## rhombohedral V2Ca2O7 in #146
ML-DFT-HSE06 results
predicted band gap: 4.44 eV